P31c Si3N4(10-10) on Cmc21 ZrGeTe4(010) by ML-r²SCAN+rVV10 with HSE06 band edges -> valence band lineup (film measured from the substrate) -1.77 eV
R-3m B(10-11) on R-3m Sb2Te3(0001), fit 2 by ML-r²SCAN+rVV10 with HSE06 band edges -> valence band lineup (film measured from the substrate) -0.10 eV
Pm-3m Rb3AuO(110) on P42/mnm SnS2(100) by ML-r²SCAN+rVV10 with HSE06 band edges -> valence band lineup (film measured from the substrate) 1.37 eV
R-3m KLuS2(10-14) on R-3m Ge4As2Te7(0001) by ML-r²SCAN+rVV10 with HSE06 band edges -> valence band lineup (film measured from the substrate) -0.94 eV
R-3m RbErO2(10-11) on Pnma CaTiO3(001) by ML-r²SCAN+rVV10 with HSE06 band edges (remark: 4f levels left out) -> valence band lineup (film measured from the substrate) 0.20 eV
Fm-3m Rb2Se(111) on P42/mnm SnO2(110), fit 3 by ML-r²SCAN+rVV10 with HSE06 band edges -> valence band lineup (film measured from the substrate) 3.01 eV
Pmc21 AlGaN2(100) [wurtzite (11-20)] on F-43m BN(110) by ML-r²SCAN+rVV10 with HSE06 band edges -> valence band lineup (film measured from the substrate) 0.05 eV
Cs2O(0001) on top of Si(110), coincidence cell 2 by ML-r²SCAN+rVV10 with HSE06 band edges -> valence band lineup (film measured from the substrate) 0.00 eV
P-3m1 CaCd2P2(0001) on Fm-3m CaO(100) by ML-r²SCAN+rVV10 with HSE06 band edges -> valence band lineup (film measured from the substrate) 2.30 eV
Pna21 BeSiN2(010) on R3m InGaZnO4(11-20) by ML-r²SCAN+rVV10 with HSE06 band edges -> valence band lineup (film measured from the substrate) 0.68 eV
FeF2(001) on top of CaTiO3(100) by ML-r²SCAN+rVV10 with HSE06 band edges -> valence band lineup (film measured from the substrate) 1.71 eV
P-3m1 SrMg2N2(0001) on Fd-3m ZnCr2O4(110) by ML-r²SCAN+rVV10 with HSE06 band edges -> valence band lineup (film measured from the substrate) 1.32 eV
hexagonal Si3N4(10-10) on top of BaSrTi2O6(100) [perovskite (110)], coincidence cell 2 by ML-r²SCAN+rVV10 with HSE06 band edges -> valence band lineup (film measured from the substrate) 1.49 eV
P-4m2 CdZnTe2(100) [zincblende (110)] on 4H SiC(10-10) by ML-r²SCAN+rVV10 with HSE06 band edges -> valence band lineup (film measured from the substrate) 0.78 eV
CdGeAs2(100) on top of ScNiSb(110) by ML-r²SCAN+rVV10 with HSE06 band edges -> valence band lineup (film measured from the substrate) -0.41 eV
MgGeP2(001) on top of LaSF(101), coincidence cell 2 by ML-r²SCAN+rVV10 with HSE06 band edges -> valence band lineup (film measured from the substrate) 1.59 eV
La4Ti3O12(01-12) on top of Rb2PtCl6(110) by ML-r²SCAN+rVV10 with HSE06 band edges -> valence band lineup (film measured from the substrate) 1.45 eV
Ge(100) on top of OsSi(100), coincidence cell 2 by ML-r²SCAN+rVV10 with HSE06 band edges -> valence band lineup (film measured from the substrate) 0.08 eV
Fm-3m NaBr(100) on Pmc21 AlGaN2(010) [wurtzite (10-10)] by ML-r²SCAN+rVV10 with HSE06 band edges -> valence band lineup (film measured from the substrate) -1.26 eV
P-31m PbSb2O6(11-20) on F-43m ZnSe(110) by ML-r²SCAN+rVV10 with HSE06 band edges -> valence band lineup (film measured from the substrate) -1.37 eV
P42/mnm SnO2(100) on Fm-3m BaS(100) by ML-r²SCAN+rVV10 with HSE06 band edges -> valence band lineup (film measured from the substrate) -2.16 eV
SrSe(100) on top of MgGeO3(110) by ML-r²SCAN+rVV10 with HSE06 band edges -> valence band lineup (film measured from the substrate) 2.82 eV
Pnnm FeSe2(010) on P3121 GaPO4(10-12) by ML-r²SCAN+rVV10 with HSE06 band edges -> valence band lineup (film measured from the substrate) 3.49 eV
BeTe(110) on top of Si(110), coincidence cell 4 by ML-r²SCAN+rVV10 with HSE06 band edges -> valence band lineup (film measured from the substrate) -0.45 eV
F-43m YNiBi(110) on P-4m2 Ga2AsP(100) [zincblende (110)] by ML-r²SCAN+rVV10 with HSE06 band edges -> valence band lineup (film measured from the substrate) 0.71 eV
Fm-3m NaF(100) on I4/mmm Ba4Sb2O(001) by ML-r²SCAN+rVV10 with HSE06 band edges -> valence band lineup (film measured from the substrate) -5.87 eV
CsS(010) on top of GaAs(110) by ML-r²SCAN+rVV10 with HSE06 band edges -> valence band lineup (film measured from the substrate) -0.75 eV
BaO2(001) on top of SiGe(110) by ML-r²SCAN+rVV10 with HSE06 band edges -> valence band lineup (film measured from the substrate) -1.04 eV
PbI2(0001) [4H polytype] on top of Ba2ZnAs2(010) by ML-r²SCAN+rVV10 with HSE06 band edges -> valence band lineup (film measured from the substrate) -2.48 eV
SrO(100) on top of MnO2(110), coincidence cell 2 by ML-r²SCAN+rVV10 with HSE06 band edges -> valence band lineup (film measured from the substrate) 0.89 eV
SiO2(100) (I-42d) on top of CuInS2(110) by ML-r²SCAN+rVV10 with HSE06 band edges -> valence band lineup (film measured from the substrate) -3.68 eV
TiO2(110) (P42/mnm) on top of SiO2(100) (I-42d), coincidence cell 2 by ML-r²SCAN+rVV10 with HSE06 band edges -> valence band lineup (film measured from the substrate) 1.12 eV